formula  symmetry  system  functional  remark  result
CaLiBrCl₂  P2₁/m, No. 11  at 300 kelvin  ML-r2SCAN+rVV10  -  isotopically pure lattice thermal conductivity 1.4 W/(m K)
Mg4ZnO  Cmcm  (310) surface  ML-r2SCAN meta-GGA  -  surface energy 0.8 J/m2
MnPS₃  R-3, No. 148  paired P-on-S and S-on-P antisites, charge: 0  ML-r2SCAN+rVV10  -  energy to exchange two nearby atoms 3.7 eV
Au₂Co₂Ta₃  I4/mmm, No. 139  -  ML-r2SCAN meta-GGA  -  energy of formation -0.1 eV/atom
ThGe₂O₆  C2/m, No. 12  -  ML-r2SCAN meta-GGA  -  static permittivity 16
SnMnBi₂S₆(110) surface  P-1, No. 2  -  ML-r2SCAN+rVV10  -  ionization energy 5.3 eV
Zn₄SeS₃  I4₁md, No. 109  neutral Zn vacancy, Zn-rich limit  ML-r2SCAN meta-GGA  -  defect formation energy 4.0 eV
Si14H10Pb2Se2  P-1  -  ML-r2SCAN+rVV10  -  hole mass 0.7 m_e
Si₅O₂₅V₆  P-31c, No. 163  neutral O vacancy, O-rich limit  ML-r2SCAN meta-GGA  -  defect formation energy 2.5 eV
Ti9Ga6Mo5N12  R-3m  -  ML-r2SCAN meta-GGA  -  phonon-limited resistivity at 300 K 65 μΩ cm
La₂ZnLi₃H₁₂  P-4m2, No. 115  -  ML-r2SCAN meta-GGA  -  predicted band gap 0.0 eV
V₂SbS₁₀  P2₁2₁2, No. 18  -  ML-r2SCAN+D4  -  energy of formation -0.5 eV/atom
interface of β-Ga₁.₅In₀.₅O₃ with β-AlGa₀.₅In₀.₅O₃, strained to β-Al₀.₂₅Ga₁.₇₅O₃ (−201)  -  -  an ML model of a dielectric-dependent hybrid + spin-orbit coupling  this method failed a lab check  hole barrier from the first layer into the second 0.1 eV
CaReO₄F·2H₂O(110) surface  Cmcm, No. 63  from the bulk band edges  ML-r2SCAN meta-GGA  -  ionization energy 7.8 eV
ZnCdP₄  C222₁, No. 20  -  ML-r2SCAN+rVV10  -  bulk modulus 70 GPa
MgHgSb₂  P2₁/c, No. 14  temperature: 300  ML-r2SCAN meta-GGA  -  mean lattice thermal conductivity with one isotope of each element at 300 K by the Boltzmann equation in r2SCAN 0.8 W/(m K)
bilayer BrHS3  -  -  ML-r2SCAN+rVV10  this method failed a lab check  work of separation 0.22 J/m²
Sb2Se3  C2/m  F on Se's site, in the growth that favours it most  ML-r2SCAN+rVV10 with HSE06 band edges  further charges may be stable  formation energy with Fermi level in mid gap 0.6 eV
MgZr₂O₁₀P₂(010) surface  P2₁/c, No. 14  from the bulk band edges  ML-r2SCAN meta-GGA  -  ionization energy 7.9 eV
MgSbO(PO4)  P-1  -  ML-r2SCAN meta-GGA  -  mean electron mass 1.1 m_e
NaMg2Ni5F15  P4/mnc  -  ML-HSE06 hybrid DFT  -  electronic permittivity 2.2
C₈H₈N₄O₂S  Cc, No. 9  -  ML-HSE06 hybrid DFT  -  predicted band gap 3.9 eV
monolayer MoSSe (S side down) on graphite  -  -  ML-r2SCAN+rVV10 with HSE06 band edges  this method failed a lab check  electron barrier 0.2 eV
amorphous ZrTaOx (Zr:Ta = 55:45)  -  -  ML-r2SCAN with HSE06's shift  a learned potential made the glass; this method failed a lab check  predicted Tauc gap 4.8 eV
Mo₂GdO₇F  P2/c, No. 13  -  ML-r2SCAN meta-GGA  -  static permittivity 12
SnTl₂Sb₂S₆  P-3, No. 147  -  ML-r2SCAN+rVV10  -  shear modulus 13 GPa
ZrN (100)/trigonal GeO₂ (10-11)  -  -  ML-r2SCAN+rVV10  this method failed a lab check  work of separation 2.6 J/m²
RuNa₃Ba₃O₆  P3, No. 143  -  ML-r2SCAN meta-GGA  -  hole mass 21 m_e
P6/mmm YSi2(11-20) on Cmc21 SrBi2Ta2O9(100)  -  -  ML-r2SCAN+rVV10  this method failed a lab check  work of separation 1.8 J/m²
BeTe (110) with a Pd₃B overlayer  -  -  ML-r2SCAN meta-GGA  -  interface energy 0.7 J/m²
Ag host with Y solute at T = 550 K  -  -  ML-r2SCAN meta-GGA  -  free energy of segregation to grain boundaries -0.4 eV
ZnS (110) with a Hf₂Si overlayer  -  -  ML-r2SCAN meta-GGA  -  interface energy 0.4 J/m²